Task: estimate the ML-r2SCAN+rVV10 with HSE06 band edges result for CuPd(110) in contact with zabuyelite-structured Li2CO3(001).
Answer: φBn 4.22 eV

Q: What does ML-r2SCAN meta-GGA give for orthorhombic SnSb3Pt6 (Immm)?
A: The bulk modulus is 149 GPa.